Surrogate-model predictions for materials that may not exist (not first-principles results):

ML-r²SCAN run on largely disordered Ta3La/ZrO2 gate stack, with 7 O/nm² at the interface (remark: a learned potential made the glass) finished: unrelaxed work of separation = 3.3 J/m²
ML-r²SCAN run on GaPt/HfSiO4 gate stack (remark: a learned potential made the glass) finished: unrelaxed work of separation = 0.6 J/m²
ML-r²SCAN run on Ni3Y on amorphous Al2O3 (remark: a learned potential made the glass) finished: unrelaxed work of separation = 2.4 J/m²
ML-r²SCAN run on crystalline W3Cr/Al2O3 gate stack (remark: a learned potential made the glass) finished: unrelaxed work of separation = 2.4 J/m²